Machine-learning estimates, not calculations

Pm-3n V3Sb(110)/Pnma SrSnO3(001) stack by estimated r2SCAN+rVV10 (remark: this method failed a lab check: work of separation) → work of separation 3.9 J/m2
P6_3/mmc Re(0001)/Immm LiC(101) stack by estimated r2SCAN+rVV10 (remark: this method failed a lab check: work of separation) → work of separation 2.2 J/m2
Fm-3m Co(100)/C2/c Al2Ge2O7(110) stack by estimated r2SCAN+rVV10 (remark: this method failed a lab check: work of separation) → work of separation 1.2 J/m2
P6_3/mmc Be(0001)/P4/mbm Nb3B2(111) stack by estimated r2SCAN+rVV10 → work of separation 4 J/m2
Cmcm ScSi(010) on Fm-3m Co2FeAl(110) by estimated r2SCAN+rVV10 → work of separation 2.8 J/m2
Fm-3m Rh(111)/Ccce AuSn4(010) stack by estimated r2SCAN+rVV10 → work of separation 2.9 J/m2
P4/nmm TaMoN(001)/Fd-3m LaMg2(110) stack by estimated r2SCAN+rVV10 → work of separation 1.8 J/m2
Ba(110)/NbB(010) (CrB type) by estimated r2SCAN+rVV10 (remark: this method has passed no lab check, and failed one on pairs that react) → work of separation 1.6 J/m2
P6_3/mmc Ti2GaC(0001)/Fm-3m SrS(100) stack by estimated r2SCAN+rVV10 (remark: this method failed a lab check: work of separation) → work of separation 1.3 J/m2
Pnma Cr3C2(001)/Fm-3m AgCl(110) stack by estimated r2SCAN+rVV10 (remark: this method failed a lab check: work of separation) → work of separation 1.9 J/m2
Pnma LaGaO3(100)/F-43m ZnSe(110) stack by estimated r2SCAN+rVV10 → work of separation 1.3 J/m2
I4/mcm Hf2Ge(112) on R-3m Ca2Pt3O8(0001) by estimated r2SCAN+rVV10 (remark: this method failed a lab check: work of separation) → work of separation 4.1 J/m2
P-6m2 ZrTe(10-11)/Fm-3m K2Pt(110) stack by estimated r2SCAN+rVV10 (remark: this method failed a lab check: work of separation) → work of separation 1.6 J/m2
P2_1/m TaSe3(001)/Pnma La2TiO5(100) stack by estimated r2SCAN+rVV10 (remark: this method failed a lab check: work of separation) → work of separation 0.7 J/m2
Im-3m Li(110)/F-43m LiAlSi(110) stack by estimated r2SCAN+rVV10 (remark: this method failed a lab check: work of separation) → work of separation 1.4 J/m2
Pt(001)/SiO2(100) (rutile structure) by estimated r2SCAN+rVV10 (remark: this method failed a lab check: a work of adhesion's change between two substrates) → work of separation 0.4 J/m2